Approximate values from a learned model for materials that may not exist.

The (130) face of Y2Pd4Co3 (Cmce) was studied in ML-r2SCAN meta-GGA, where its work function equals 3.8 eV.
a film of monoclinic La2SiO5(10-1) on cubic CdS(110) was studied in ML-r²SCAN+rVV10 with HSE06 band edges, where its band offset VBM(La2SiO5) − VBM(CdS) equals -1.3 eV.
Within ML-r2SCAN meta-GGA, amorphous Co0.62B0.16C0.22 (remark: a learned potential made the glass) is found to have a per-atom formation energy of 0.2 eV atom⁻¹.
Th2NiRhSi4 (Amm2) was studied in ML-r2SCAN meta-GGA, where its Drude plasma energy ħΩ_p equals 3.7 eV.
Within ML-HSE06 hybrid DFT, Ba2BeAs2 (P212121) is found to have an electronic contribution to the dielectric constant of 8.0.
Within ML-r²SCAN with HSE06 band edges, the HfRu/Ga2AsP(001) metal-semiconductor junction (remark: this method failed a lab check) is found to have a φBn of 0.9 eV.
Within ML-r²SCAN+rVV10, the (10-5) face of Li4Sr3La5O12 (Pm) is found to have an E_surf of 1.0 J m⁻².
Within ML-r2SCAN meta-GGA, MgCu3N4 (R3c) is found to have a B0 of 122 GPa.
Within ML-r2SCAN meta-GGA, the (201) surface of RbNi2Pd3 (Cmmm) is found to have a work function of 3.3 eV.
Within an ML model of the study of a defect (r²SCAN, against HSE06's band edges), rhodium at the tin position in BeSnAsP (Cc) (remark: further charges may be stable) is found to have a formation energy of the defect with the Fermi level at mid-gap, under growth conditions that favour it of 2.5 eV.
Within ML-DFT (PBEsol), the (110) face of LaMn3Ge6Rh9 (Pm-3n) is found to have a work function of 4.2 eV.
NiSb2 on 6H-SiC(0001) was studied in ML-r²SCAN with HSE06 band edges (remark: this method failed a lab check), where its φBn equals 1.1 eV.
Within ML-r²SCAN with HSE06 band edges, the Nb3Te/Ge(001) metal-semiconductor junction (remark: this method failed a lab check) is found to have a φBn of 0.6 eV.
Within ML-r²SCAN+rVV10 with HSE06 band edges, a film of orthorhombic CaNb2O4(100) on monoclinic BiO2(11-1) is found to have a band offset VBM(CaNb2O4) − VBM(BiO2) of 2.0 eV.
Within ML-r²SCAN+D4, ThGaSi (Imma) is found to have a modulus of elasticity in shear of 60 GPa.
a film of cubic CaO(100) on rhombohedral TeO3(01-12) was studied in ML-r²SCAN+rVV10 with HSE06 band edges, where its band offset VBM(CaO) − VBM(TeO3) equals 2.3 eV.
Within an ML model of a dielectric-dependent hybrid + spin-orbit coupling, the junction between β-AlGaO3 and β-(Al0.375Ga0.625)2O3, pseudomorphic on β-In0.25Ga1.75O3(010) (remark: this method failed a lab check) is found to have a band offset VBM(β-AlGaO3) − VBM(β-Al0.75Ga1.25O3) of 0.0 eV.
Within an ML model of a dielectric-dependent hybrid + spin-orbit coupling, the junction between β-Al0.5In0.5GaO3 and β-(Al0.25Ga0.75)2O3, pseudomorphic on β-Al0.25In0.5Ga1.25O3(010) (remark: this method failed a lab check) is found to have a band offset CBM(β-Al0.5Ga1.5O3) − CBM(β-Al0.5In0.5GaO3) of 0.4 eV.
the tetragonal BaSrTi2O6(110) [perovskite (100)]/tetragonal Nb5Si3(101) interface was studied in ML-r²SCAN+rVV10 (remark: this method failed a lab check), where its work of separation W_sep equals 2.6 J m⁻².
the cubic LaCd(100)/cubic Y2Ti2O7(100) interface was studied in ML-r²SCAN+rVV10 with HSE06 band edges (remark: this method failed a lab check), where its φBn equals 0.3 eV.
amorphous Ge0.12Te0.82S0.06 was studied in ML-r²SCAN+rVV10 (remark: a learned potential made the glass), where its per-atom formation energy equals 0.1 eV atom⁻¹.
amorphous Al0.56Y0.32Hf0.12O1.56 was studied in ML-r2SCAN meta-GGA (remark: a learned potential made the glass), where its zero-frequency dielectric constant equals 13.
Within ML-r²SCAN+rVV10 with HSE06 band edges, a film of cubic CaF2(111) on hexagonal InN(11-20) is found to have a band offset VBM(CaF2) − VBM(InN) of -4.3 eV.
The (10-14) face of Ti3WC4 (R-3m) was studied in an ML model of the study of adsorption in HSE06 (starting from r²SCAN's structures), where its HSE06 adsorption energy of CO equals -0.9 eV.
Within ML-r2SCAN meta-GGA, a neutral titanium vacancy defect in Sc5TiTc6N3O6 (C222) (titanium chemical potential at its upper limit) is found to have a defect formation energy of 4.8 eV.
The (101) face of C30H28Cr2N6O10 (C2/m) (from the bulk band edges) was studied in ML-HSE06 hybrid DFT, where its ionization energy equals 6.4 eV.
Hg2AlTe3F (P21) was studied in ML-r²SCAN+rVV10, where its B0 equals 29 GPa.
Within ML-r²SCAN with HSE06 band edges, the tellurium self-interstitial in Ba3Mg7Zn3Te13 (P-43m) (remark: further charges may be stable) is found to have a (+/0) thermodynamic transition level above the valence band edge of 0.4 eV.
amorphous As11Sb9Te60S20 was studied in an ML model of a learned potential, where its density ρ equals 5.2 g/cm³.
The Ni–Lu exchange defect in LuNi3 (Pm-3m) (charge: 0) was studied in ML-r2SCAN meta-GGA, where its energy required to interchange two atoms on nearby lattice sites equals 2.7 eV.
Ir(001) on N-ended Ta2N(−12−11) (ε-Fe2N structure) was studied in ML-r²SCAN+rVV10 (remark: this method failed a lab check), where its work of separation W_sep equals 4.9 J m⁻².
Within ML-r2SCAN meta-GGA, CaLa2C6 (P21/c) is found to have an enthalpy of formation of -0.3 eV atom⁻¹.